Surrogate-model predictions

With ML-r²SCAN+rVV10, we obtain for I-42m Zr3GeO8(001) on Fm-3m SrCl2(110) an ideal work of separation of 0.6 J/m2.